Surrogate-model predictions

4H-SiC (space group P63mc), sodium atom at an interstitial site beside a nitrogen atom at an interstitial site by ML-predicted HSE06 => binding energy at E_F = mid-gap 0.88 eV
La2O3 (space group P-3m1), interstitial I diffusion, hexagonal, charge +1 by ML-estimated r2SCAN => migration barrier 0.94 eV
w-AlN, extra, interstitial sodium atom beside an O_N substitution by estimated HSE06 (remark: shallow levels aren't counted) => ε(+2/0) referenced to the valence band edge 4.11 eV
rock-salt MgO, Pt_int carrying total charge 0 by surrogate r2SCAN => migration barrier 0.69 eV